Machine-learning estimates, not calculations

estimated r2SCAN+rVV10 gives Fm-3m NaCl(100) on P-43n Ag3PO4(100) an ideal work of separation of 0.53 J/m^2.